Estimated by a model fitted to DFT

Pm-3m SrHg(100) on I4/mmm MoSi2(001) by surrogate r2SCAN+rVV10 -> separation work 2 J/m²
gallium arsenide (110)/potassium oxide (111) stack by surrogate r2SCAN+rVV10 -> separation work 0.3 J/m²
P6/mmm BaAg5(0001) on P63/mmc Cr2AlC(0001) by surrogate r2SCAN+rVV10 -> separation work 3 J/m²
CuAu(101) on top of dititanium nitride (101) by surrogate r2SCAN+rVV10 (remark: this method has passed no lab check, and failed one on pairs that react) -> ideal work of separation (W_sep) 2.8 J/m²
Pd3Te2(010)/MgAu(110) stack by surrogate r2SCAN+rVV10 -> separation work 1.9 J/m²
Co2AlSi2(0001)/sodium yttrium sulfide (0001) stack by surrogate r2SCAN+rVV10 (remark: this method failed a lab check: work of separation) -> separation work 0.6 J/m²
ruthenium monosilicide (110)/strontium stannate (001) stack by surrogate r2SCAN+rVV10 -> separation work 2.1 J/m²
Fm-3m Cu(111) on P63/mmc Ta2AlC(0001) by surrogate r2SCAN+rVV10 -> separation work 4.6 J/m²
lithium(110)/magnesium heptaboride (011) stack by surrogate r2SCAN+rVV10 (remark: this method failed a lab check: work of separation) -> separation work 2.6 J/m²
niobium arsenide (101)/indium(110) stack by surrogate r2SCAN+rVV10 -> separation work 1.9 J/m²
InGaSb2(112) [zincblende (110)]/zinc fluoride (100) stack by surrogate r2SCAN+rVV10 -> separation work 0.6 J/m²
uranium trioxide (110)/SrIn2P2(10-10) stack by surrogate r2SCAN+rVV10 -> separation work 0.9 J/m²
pentavanadium trisilicide (101)/zirconium monogermanide (010) stack by surrogate r2SCAN+rVV10 -> separation work 3.2 J/m²
Cr3C(001)/nickel monosilicide (001) stack by surrogate r2SCAN+rVV10 -> separation work 5.3 J/m²
nickel germanide (011)/PtTe(0001) stack by surrogate r2SCAN+rVV10 -> separation work 0.9 J/m²
Cc Cu2GeS3(010) on F-43m CdTe(110) by surrogate r2SCAN+rVV10 -> separation work 0.4 J/m²
SrGa4(112)/SrPd2(100) stack by surrogate r2SCAN+rVV10 -> separation work 2.1 J/m²
rhombohedral gallium oxide (10-11)/dicalcium germanide (001) stack by surrogate r2SCAN+rVV10 -> separation work 2.1 J/m²
titanium monoboride (210)/TiTc(110) stack by surrogate r2SCAN+rVV10 -> separation work 4.6 J/m²
cobalt(0001) on top of Nb-terminated niobium diboride (0001) by surrogate r2SCAN+rVV10 (remark: this method has passed no lab check, and failed one on pairs that react) -> ideal work of separation (W_sep) 5.3 J/m²
beryllium telluride (110)/magnesium silicon arsenide (101) stack by surrogate r2SCAN+rVV10 -> separation work 0.7 J/m²
strontium(001) on top of vanadium nitride (001) by surrogate r2SCAN+rVV10 (remark: this method has passed no lab check, and failed one on pairs that react) -> ideal work of separation (W_sep) 1.2 J/m²
yttrium hexaboride (111)/SrTl(111) stack by surrogate r2SCAN+rVV10 -> separation work 1.4 J/m²
Ca3VN3(100)/rubidium iodide (100) stack by surrogate r2SCAN+rVV10 -> separation work 0.3 J/m²